Calculated results with some random noise added

{"compound": "HfZrO4", "space_group": "Pc", "system": "substitutional Y on the Hf sublattice paired with an Y_Zr substitution, an ordered alloy", "method": "approximate HSE06", "remark": "the host may rearrange around Y_Hf–Y_Zr(+2); the host may rearrange around Y_Hf–Y_Zr(+1)", "transition level above valence band (+2/+1) [eV]": 0.21}